Surrogate-model predictions for materials that may not exist

compound & symmetry & functional & λ at the reflectance dip [nm] \\
\hline
Pd₂Zn₄GaAl & P6̄m2 & ML-r²SCAN & 676 \\